Surrogate-model predictions

When an As dopant on a Sn site adjacent to a Ca dopant on a Sn site in cassiterite (SnO2) is calculated with ML-HSE06 (remark: shallow levels aren't counted), the transition level above valence band (+1/0) is 0.57 eV.
When a Be dopant on a Si site adjacent to a Cu dopant on a Si site in alpha-quartz SiO2 is calculated with ML-estimated HSE06 (remark: shallow levels aren't counted), the transition level above valence band (-2/-3) is 4.43 eV.
We ran ML-HSE06 on a Mo dopant on a Hf site adjacent to a P dopant on an O site in monoclinic HfO2 [#14] (remark: shallow levels aren't counted) and found that its transition level above valence band (+5/+1) is 1.8 eV.
When a La dopant on a Ge site adjacent to a Ge vacancy in rutile GeO2 is calculated with ML-estimated HSE06 (remark: shallow levels aren't counted), the transition level above valence band (+1/0) is 0.88 eV.
When Ga on P's site next to Ga on P's site in zinc-blende InP [F-43m] is calculated with ML-predicted HSE06 (remark: shallow levels aren't counted), the transition level above valence band (-1/-2) is 1.12 eV.
When O at a substitutional site adjacent to Zn at a substitutional site in alpha-Ge is calculated with ML-HSE06 (remark: shallow levels aren't counted), the transition level above valence band (0/-1) is 0.71 eV.
We ran ML-predicted HSE06 on Sc on Al's site next to Zr on Al's site in wurtzite AlN [P63mc] (remark: shallow levels aren't counted) and found that its transition level above valence band (+1/0) is 4.26 eV.
We ran ML-HSE06 on a Nb dopant on a Mo site adjacent to a Re dopant on a Mo site in molybdenite (MoS2) [#194] (remark: shallow levels aren't counted) and found that its transition level above valence band (0/-1) is 1.42 eV.
We ran ML-HSE06 on a magnesium divacancy in rock salt MgO (remark: shallow levels aren't counted) and found that its transition level above valence band (0/-1) is 1.01 eV.
We ran ML-estimated HSE06 on a C dopant on a Zr site adjacent to an In dopant on a Zr site in m-ZrO2 (remark: shallow levels aren't counted) and found that its transition level above valence band (+2/+1) is 0.55 eV.
We ran ML-HSE06 on a S dopant on a F site adjacent to the F self-interstitial in cubic CaF2 (remark: shallow levels aren't counted) and found that its transition level above valence band (0/-1) is 5.05 eV.
We ran ML-predicted HSE06 on B on the N site adjacent to an Y dopant on a B site in h-BN [#194] (remark: shallow levels aren't counted) and found that its transition level above valence band (0/-1) is 3.48 eV.
We ran estimated HSE06 on a Sb dopant on a C site adjacent to an O interstitial defect in 4H-SiC [#186] (remark: shallow levels aren't counted) and found that its transition level above valence band (+1/-1) is 1.93 eV.
We ran ML-predicted HSE06 on a Ge dopant on a La site adjacent to a Mo dopant on a La site in rhombohedral LaAlO3 (remark: shallow levels aren't counted) and found that its transition level above valence band (+4/+3) is 1.92 eV.
We ran ML-HSE06 on Ga on Al's site next to P on O's site in θ-Al2O3 [C2/m] (remark: shallow levels aren't counted) and found that its transition level above valence band (+1/0) is 2.39 eV.
We ran estimated HSE06 on a Sn dopant on a W site adjacent to a Ti dopant on a W site in tungstenite (WS2) [#194] (remark: shallow levels aren't counted) and found that its transition level above valence band (-2/-3) is 1.22 eV.
When an Al dopant on a Ga site adjacent to a Re dopant on an In site in InGaZnO4 [#10] (modeled as an ordered alloy) is calculated with ML-HSE06 (remark: shallow levels aren't counted), the transition level above valence band (+3/+2) is 1.73 eV.
We ran estimated HSE06 on a S dopant on an O site adjacent to an Y dopant on a Si site in HfSiO4 [#141] (remark: shallow levels aren't counted) and found that its transition level above valence band (+5/+3) is 0.5 eV.
When a P dopant on a Si site adjacent to a Cr interstitial defect in zinc blende SiGe [#216] (modeled as an ordered alloy) is calculated with ML-estimated HSE06 (remark: shallow levels aren't counted), the transition level above valence band (+1/0) is 0.96 eV.
We ran ML-HSE06 on W on Y's site next to interstitial Na in cubic Y2O3 [Ia-3] (remark: shallow levels aren't counted) and found that its transition level above valence band (-1/-2) is 5.4 eV.
We ran estimated HSE06 on a Li dopant on a Be site adjacent to an Y dopant on a Be site in bromellite (BeO) (remark: shallow levels aren't counted) and found that its transition level above valence band (+1/0) is 0.82 eV.
When Al on Si's site next to interstitial Cl in Si2N2O [Cmc21] is calculated with estimated HSE06 (remark: shallow levels aren't counted), the transition level above valence band (0/-1) is 3.18 eV.
When a N dopant on an O site adjacent to a Re dopant on a Sr site in tetragonal SrTiO3 [#140] is calculated with ML-predicted HSE06 (remark: shallow levels aren't counted), the transition level above valence band (+7/+6) is 1.08 eV.
When Ba on C's site next to Be on C's site in C [Fd-3m] is calculated with ML-estimated HSE06 (remark: shallow levels aren't counted), the transition level above valence band (+1/0) is 1.64 eV.